Output of a DFT surrogate for real and hypothetical materials:

Calculations on monoclinic Ge₃Te₃S in Cm with ML-r2SCAN yield a mean phonon frequency of 121 cm-1.

With ML-r2SCAN, we obtain for Pd8Al3 in R-3c a cohesive energy with spin-orbit coupling of 4.68 eV/atom.

With ML-r2SCAN, we obtain for HfV6Sn6 in P6/mmm an elastic constant (C33) of 258 GPa.

With ML-r2SCAN, we obtain for monoclinic Lu₂Co₁₅Ru₂ in Cm a formation energy with spin-orbit coupling of -0.06 eV/atom.

With ML-PBEsol+U, we obtain for monoclinic Cd₅Sc₂O₁₂ in C2 a largest longitudinal e of 0.53 C/m².

Calculations on a Cl substitutional on O (Cl_{O}) in triclinic Bi₃SbO₇ in P-1 (at the defect's most favorable μ limit) with ML-r2SCAN with HSE06 band edges (remark: further charges may be stable) yield a formation energy with Fermi level at valence band top (charge -1) of 5.54 eV.

Calculations on tetragonal Sr₂Cu₃AuGe₄ in P-4m2 with ML-r2SCAN yield a permittivity at 633 nm (ε1) of -9.3.

Calculations on cubic Ga₄SnSb in F-43m with ML-r2SCAN yield a permittivity at 633 nm (ε2) of 22.0.